Rough figures, taken from calculations and perturbed at random

crystal, space group, system, method, remark, result
GaAs, F-43m, "Al migration by the interstitial mechanism, zinc-blende, charge +1", approximate HSE06 hybrid DFT, -, migration barrier (in all three dimensions) 1.43 eV
HfO2, Pca21, "Mg migration by the interstitial mechanism, polar orthorhombic, charge +2", approximate r2SCAN meta-GGA, -, migration barrier (along [0 0 1]) 1.76 eV
hexagonal BN, "P63/mmc, no. 194", "Zn_{i} migration, +2 charge state", approximate HSE06 hybrid DFT, -, migration barrier (within the (0 0 1) plane) 0.03 eV
Si, -, "Cr_{i} migration, +1 charge state, unpaired electrons: 5", approximate r2SCAN meta-GGA, -, migration barrier (in all three dimensions) 0.76 eV
bulk 2H-MoS2, "P63/mmc, no. 194", "Ga_{i} migration, +1 charge state", approximate HSE06 hybrid DFT, "r2SCAN's barrier changed by -0.12 eV from the smaller supercell to the larger, so it may not be converged in the cell's size", migration barrier (within the (0 0 1) plane) 1.67 eV
zinc-blende ZnS, "F-43m, no. 216", "Ni_{i} migration, +1 charge state, unpaired electrons: 1", approximate r2SCAN meta-GGA, "The lowest form's or the saddle's largest moves, in the smaller cell and then in HSE06, add up to over 0.8 Å, so HSE06's value is less sure", migration barrier (in all three dimensions) 0.21 eV
Ga2O3, C2/m, "Zn migration by the vacancy mechanism, β-phase, on Ga's site, paired with a vacancy of Ga, charge -4", approximate r2SCAN meta-GGA, "The guest and the vacancy have formal charges of one sign, so they may repel, and be kept together only by the definition", migration barrier (along [0 0 1]) 2.17 eV
Cu, -, V_{Cu}-mediated Au_{Cu} diffusion, approximate r2SCAN meta-GGA, -, migration barrier (in all three dimensions) 1.06 eV
tetragonal SrTiO3, "I4/mcm, no. 140", "Ta_{i} migration, +5 charge state", approximate r2SCAN meta-GGA, -, migration barrier (in all three dimensions) 3.55 eV
ZnSe, -, "Mg_{i} migration, +2 charge state", approximate r2SCAN meta-GGA, -, migration barrier (in all three dimensions) 0.85 eV
β-Si3N4, "P63/m, no. 176", "Mg_{i} migration, +2 charge state", approximate r2SCAN meta-GGA, -, migration barrier (along [0 0 1]) 0.09 eV
La2O3, P-3m1, "Ca migration by the vacancy mechanism, hexagonal, on La's site, paired with a vacancy of La, charge -4", approximate HSE06 hybrid DFT, "The guest and the vacancy have formal charges of one sign, so they may repel, and be kept together only by the definition", migration barrier (within the (0 0 1) plane) 1.6 eV